Estimated by a model fitted to DFT

Within ML-predicted r2SCAN+rVV10, I4/mcm Mo2B(001) on Pm-3m Ti3AlN(100) is found to have a W_sep of 3.89 J/m^2.
Within ML-predicted r2SCAN+rVV10, WC(10-10) grown on LaCu₂(10-10) is found to have a W_sep of 3.8 J/m^2.